Approximate values from a learned model for known or invented materials:

When the (103) surface of TaNbW in Imma is calculated with ML-r2SCAN, the work function φ is 4.07 eV.